* Ca11Ba (P6/mmm, no. 191): ML-DFT-r2SCAN resistivity–mean free path product along the worst axis 37 ×10⁻¹⁶ Ω m²
* BaAg2La8 (P-4m2, no. 115): ML-DFT-r2SCAN λ × ρ0 27 ×10⁻¹⁶ Ω m²